# Learned estimates of DFT results for real and hypothetical materials

Calculations on K₃ZrSb₃S₈ (No. 166) with ML-r2SCAN+rVV10 yield a shear modulus of 26 GPa.
Calculations on PbLi₈Si₃Te₁₂ (No. 164) with ML-r2SCANh yield a ΔH_f of -0.7 eV atom⁻¹.